compound	space group	system	theory	remark	result
SiGe(110) covered by FeSi(110)	-	-	ML-r2SCAN+rVV10 with HSE06 band edges	-	valence band step from SiGe to FeSi -0.37 eV
ScTi7Pd32Pt16	Cmmm	-	ML-DFT (r2SCAN)	-	bare plasma frequency ωpl 3.07 eV
MoSe2(0001) covered by YAlO3(001), lattice match 2	-	-	ML-r2SCAN+rVV10 with HSE06 band edges	-	valence band step from MoSe2 to YAlO3 -2.11 eV
Sc2HfN3	P-3m1	(01-11) face	ML-DFT (r2SCAN)	-	vacuum work function 2.48 eV
PtGe(001) on a ZrSi2(001) substrate, lattice match 4	-	-	ML-r2SCAN+rVV10	this method failed a lab check	work of separation per unit area 2.19 J m-2
InRuF6	R-3m	-	ML-DFT (r2SCAN)	-	conduction-band effective mass 21.9 mₑ
BaAc3Ni2O8	P2	-	ML-hybrid DFT (HSE06)	-	estimated Eg 0.20 eV
4H-SiC(000-1) with an In overlayer	-	-	ML-DFT (r2SCAN)	-	areal energy density of the interface 1.56 J m-2
NbZn3In3Ga2Cu2	P3	(0001) face	ML-DFT (r2SCAN)	-	vacuum work function 4.26 eV
Nd2CuTe4	P2_1	-	ML-r2SCAN+rVV10	-	bare plasma frequency ωpl 3.04 eV
W5Si3(100) on a Bi12GeO20(110) substrate	-	-	ML-r2SCAN+rVV10 with HSE06 band edges	this method failed a lab check	ΦBn 1.07 eV
amorphous Si69Mg27Zr4 oxide	-	-	ML-DFT (r2SCAN)	a learned potential made the glass	static k value 5.81
Mn4GaGe	P2/m	(110) face	ML-DFT (r2SCAN)	-	surface energy σ 1.30 J m-2
Ta2InSnMoPt5	I-4	-	ML-DFT (r2SCAN)	without LO-TO splitting	highest optical phonon frequency at Γ 207 cm-1
double perovskite Ca3TeO6	-	N-for-O substitution, defect formation energy minimized over growth conditions	ML-r2SCAN with HSE06 band edges	further charges may be stable	formation energy with the Fermi level at midgap 3.72 eV
Hf6Au2Al	P2_1/m	-	ML-DFT (r2SCAN)	-	bare plasma frequency ωpl 2.44 eV